A machine-learned model estimated all of the following values to approximate the stated functional; they are not calculations or measurements. Some random noise has been added.

The estimated r2SCAN+rVV10 prediction for the relaxed work of adhesion of a layer of Ag(111) on a substrate of TaN-terminated Ta$_2$N(11$\bar{2}$1) with 9.8e14 N atoms per square centimetre sandwiched between them (remark: this method has passed no lab check, and failed one on pairs that react) is about 0.9 J m-2.
Density functional theory with estimated DFT-HSE06 puts the E$_{b}$ (neutral pair from neutral constituents, positive means attraction) for interstitial H next to interstitial Zn in zinc-blende SiGe (F-43m, an ordered alloy) at 1.48 eV.
The predicted segregation energy (negative when the best interface site is more stable than a site inside the semiconductor) for interstitial Cr at the Si(110) face beneath a layer of Ga (α-gallium) (remark: an idealized interface), using estimated DFT-r2SCAN, is -1.6 eV.
System: interstitial Fe next to interstitial H in diamond-cubic Ge (Fd-3m); functional: estimated DFT-HSE06; binding energy of the complex for neutral pair from neutral constituents (positive means attraction): 2.2 eV.
The estimated DFT-r2SCAN prediction for the relaxed adhesion energy (work per area to split the interface, minimized over which surface keeps the impurity) of Li$_3$PO$_4$(010) coated with Pd(001), with 3.4 S atoms per square nanometre at the boundary (remark: not checked against measurements) is about 0.26 J m-2.
The predicted work of separation (relaxed, with the impurity staying on whichever surface gives the lower energy) for a film of Au(111) on Ti-terminated Ti$_2$SC(0001) with N at a dose of 8.1e14 cm^-2 at the interface (remark: not checked against measurements), using estimated DFT-r2SCAN, is about 0.5 J m-2.
Modelling a defect pair of a substitutional Sb impurity at the O site and a vanadium interstitial defect in Si<sub>2</sub>N<sub>2</sub>O (Cmc2<sub>1</sub>, orthorhombic) with estimated DFT-HSE06, one finds that the E<sub>b</sub> (positive means attraction) for neutral defects is 4.2 eV.
The estimated DFT-r2SCAN number for the film-substrate work of separation (including relaxation, with the impurity remaining on the surface where it is more stable) of the Rh(001)/MgGa$_2$O$_4$(001) interface after the addition of 8.7e14 atoms/cm² of Ti (remark: not checked against measurements) is about 3.1 J m-2.
The estimated DFT-HSE06 functional places the neutral-pair binding energy (positive when the pair is more stable than its separate neutral parts) for 1L WS$_2$ with an added B atom on top of the layer sitting right next to one Si atom in place of a host W atom at about 4.5 eV.
Next is a N–As defect pair (NO–AsO) in o-hafnium oxide (Pca2₁, no. 29), where estimated DFT-HSE06 puts the complex binding energy for neutral defects (energy released on pairing) at 1.29 eV.
In the case of the Zr_i defect at the interface between Y$_5$Ge$_3$ and Si(100) (remark: an idealized interface), the solute segregation energy (energy with the dopant at its preferred interface site less that with it in the semiconductor) from estimated DFT-r2SCAN is about -1.1 eV.
For a single C atom replacing Si located at the Si(100)/a-Ga$_{0.9}$Al$_{0.1}$O$_{1.5}$ boundary (remark: an idealized interface; a learned potential made the glass), the dopant segregation energy expected from estimated DFT-r2SCAN is -0.99 eV.
Evaluating the binding energy (positive if they attract) (between neutral defects) for substitutional Cl on the O site paired with substitutional Hf on the Ga site in beta-Ga2O3 with estimated DFT-HSE06 gives -0.2 eV.
Turning to the Fe–Te complex (Fe_Si–Te_Si) in Si-I, the estimated DFT-HSE06 binding energy (positive if they attract) (between neutral defects) amounts to 2.4 eV.
